Output of a DFT surrogate for possibly hypothetical materials

Calculations on monoclinic zirconium tantalum sulfide ZrTaS4 [P2/m] with ML-r²SCAN+rVV10 yield a heat of formation of -1.48 eV atom⁻¹. Calculations on NaAl2Bi2NO5 [P321] with ML-r²SCAN yield a CBM effective mass of 0.60 m_0.